# Values estimated by a neural network for real and hypothetical materials

ML-r2SCAN+rVV10 run on Al(111) on top of CaMoO4(001) (remark: this method failed a lab check) finished: contact angle = 104 deg